Throughout this document, values are a machine-learned model's estimates of what the named functional would produce, not calculations or measurements. Some random noise has been added.

If ML-estimated HSE is used for the Bi-Li pair (BiO–LiLa) in hexagonal La2O3 (#164), the resulting binding energy for neutral pair from neutral constituents (energy released on pairing) is 3.24 eV.
The ML-estimated HSE data give the pairing energy for neutral defects (positive = bound) for an O–vacancy defect pair (O_i–V_W) in 2H-tungsten diselenide (P63/mmc) as 0.3 eV.
In ML-estimated HSE, the Eb (neutral pair from neutral constituents, energy cost of separating the pair) associated with the manganese-zinc pair (Mnᵢ–Znᵢ) in 2H-WS₂ (P6₃/mmc, #194) is 1.5 eV.
The ML-estimated HSE result for the pair binding energy (neutral pair from neutral constituents, positive = bound) of the (Zr_In + Mo_i) complex in CuAu-type InGaAs2 (alloy in an ordered configuration) is about 1.2 eV.
For the complex binding energy (positive means attraction) for neutral defects of a defect pair of arsenic incorporated on the oxygen sublattice and a vacant gallium site in InGaZnO$_4$ (P2/m, ordered alloy phase), ML-estimated HSE yields about 6.2 eV.
Checked the ML-estimated HSE pairing energy (neutral defects, positive if bound) for a pair made of fluorine at the oxygen position and bismuth at the indium position in InGaZnO4 (P2/m, modeled as an ordered alloy) and got 0.9 eV.
For a vacancy on the Ti sublattice neighboring a Ta substitutional on Ti in tetragonal SrTiO$_3$, ML-estimated HSE gives the E$_{bind}$ (neutral defects, isolated defects minus complex) as 3.14 eV.
